Learned estimates of DFT results for possibly hypothetical materials.

Compound, Space group, Theory, Result
(130) Ti8CuN4 surface, "I4/m, no. 87", ML-r²SCAN, work function φ 3.62 eV
Sr(111)/Y2SiO5(−111) (X2 oxyorthosilicate structure), -, ML-r2SCAN+rVV10 with HSE06 band edges, n-type Schottky barrier 1.60 eV